{"compound": "Ba2MgGa4Ge3", "space_group": "P-4m2", "method": "ML-DFT-r2SCAN", "real dielectric function ε1(633 nm)": -1.4}
{"compound": "AcNbH3", "space_group": "Pm-3m", "method": "ML-DFT-r2SCAN", "mean atomic volume [A^3/atom]": 12.2}
{"compound": "In3AlP4", "space_group": "P-43m", "method": "ML-DFT-r2SCAN", "phonon free energy at 298 K [meV atom⁻¹]": -2}
{"compound": "K2MgVCo2O9", "space_group": "P1", "method": "ML-r2SCAN+U", "predicted derivative of the band gap with respect to ln V [eV]": 0.70}
{"compound": "Hf3NiGa3", "space_group": "C2/m", "method": "ML-DFT-r2SCAN", "smallest eigenvalue of the unscreened plasma frequency tensor [eV]": 2.39}
{"compound": "Na2FeC4", "space_group": "C2/m", "method": "ML-HSE06, of the electrons alone, at long wavelengths", "real part of the refractive index": 2.22}
{"compound": "K4UO5", "space_group": "I4/m", "system": "at 300 K", "method": "ML-DFT-r2SCAN", "thermal diffusivity due to phonons [mm²/s]": 1.30}
{"compound": "Zn2SiTe4", "space_group": "Pnma", "method": "ML-DFT-r2SCAN", "minimal lattice thermal conductivity (k_min) [W/(m·K)]": 0.404}